{"compound": "Ga5As4P", "space_group": "P21", "method": "ML-r²SCAN+rVV10 and HSE06", "band center of the strongest IR absorption [cm-1]": 326}
{"compound": "TmSc2P3", "space_group": "P-3m1", "method": "ML-r2SCAN meta-GGA", "ε2^inter(1.25 eV)": 13.1}
{"compound": "MgZr2Ca5Ga2", "space_group": "P4/mbm", "method": "ML-r2SCAN meta-GGA", "ε2^inter(3 eV)": 6.58}
{"compound": "Cr3Se2S2", "space_group": "Pmmn", "method": "ML-r2SCAN meta-GGA", "absorptance averaged over the solar spectrum in the opaque limit [%]": 66.0}